# Values estimated by a neural network (not first-principles results)

| Compound | Functional | Remark | Effective work function [eV] |
|---|---|---|---|
| ZrO₂/largely disordered Re₃Ti interface | ML-DFT-r2SCAN | a learned potential made the glass; this method failed a lab check | 4.0 |
| crystalline TiAlN2 on amorphous SiO2 | ML-DFT-r2SCAN | a learned potential made the glass; this method failed a lab check | 3.2 |
| HfSiO₄/Zr₃Rh interface, with 4.5 interfacial O atoms per nm² | ML-DFT-r2SCAN | a learned potential made the glass; this method failed a lab check | 4.0 |
| Al₂O₃/Sr₃Hf interface | ML-DFT-r2SCAN | a learned potential made the glass; this method failed a lab check | 3.3 |
| ZrO₂/Zr₃Ir interface | ML-DFT-r2SCAN | a learned potential made the glass; this method failed a lab check | 3.7 |
| HfSiO₄/crystalline BeCr interface, with 4.5 interfacial O atoms per nm² | ML-DFT-r2SCAN | a learned potential made the glass; this method failed a lab check | 4.4 |
| HfO₂/crystalline MoNb interface | ML-DFT-r2SCAN | a learned potential made the glass; this method failed a lab check | 3.9 |
| Al₂O₃/crystalline HfTaN₂ interface, with 4.5 interfacial O atoms per nm² | ML-DFT-r2SCAN | a learned potential made the glass; this method failed a lab check | 4.5 |